Calculated results with some random noise added

When the nearest-neighbour pair of one Ca atom in place of a host Ga atom and a vacant Ga site in wurtzite GaN is calculated with approximate HSE06 (remark: the host may rearrange around Ca_Ga–v_Ga(0); Ca_Ga–v_Ga can rearrange into a lower defect), the binding energy associated with Ca_Ga(-1) + v_Ga(+1) → Ca_Ga–v_Ga(0) is 1.84 eV.
When a complex of substitutional indium on the hafnium sublattice and substitutional nitrogen on the oxygen sublattice in monoclinic HfO2 is calculated with approximate HSE06, the pair binding energy at total charge +4 is 2.28 eV.
When Ga on Si's site next to Sn on Si's site in alpha-quartz SiO2 is calculated with approximate HSE06 (remark: the host may rearrange around Ga_Si–Sn_Si(+1)), the fixed-charge binding energy for Ga_Si(+1) + Sn_Si(0) → Ga_Si–Sn_Si(+1) is -0.36 eV.
When a single Al atom replacing Si with B at a site normally held by Si as its nearest neighbour in zinc-blende SiC is calculated with approximate HSE06, the association energy for Al_Si(-1) + B_Si(0) → Al_Si–B_Si(-1) is 0.24 eV.
We ran approximate HSE06 on the In_Si-Co_i pair in diamond cubic Si (Fd-3m) and found that its binding energy evaluated at the conduction band's bottom is 0.16 eV.
We ran approximate HSE06 on the Ga_Al-Y_Al complex in sapphire (Al2O3) (remark: some electrons of Ga_Al(-2) may be the host's own) and found that its energy lowering upon pairing, Ga_Al(-2) + Y_Al(0) → Ga_Al–Y_Al(-2) is 0.6 eV.
We ran approximate HSE06 on Si substituting for Zr in the first coordination shell of a single Mg atom replacing Zr in monoclinic ZrO2 (P21/c) and found that its defect-pair binding energy for Mg_Zr(-2) + Si_Zr(0) → Mg_Zr–Si_Zr(-2) is 0.22 eV.
We ran approximate HSE06 on a single F atom replacing O and a vacant Ga site side by side in β-Ga2O3 (remark: v_Ga can rearrange into a lower defect) and found that its energy lowering upon pairing, F_O(+1) + v_Ga(0) → F_O–v_Ga(+1) is 1.09 eV.
We ran approximate r2SCAN on Ni migration by the interstitial mechanism in BN (P63/mmc) (hexagonal, charge 0) and found that its migration barrier (within the (0 0 1) plane) is 0.36 eV.